(011) CaFe2S4Zn surface (space group P21/m) by ML-r2SCAN -> VBM depth below vacuum 4.78 eV
BaO6Ta2 (space group C2/m) by ML-r2SCAN -> hole eff. mass 1.99 m0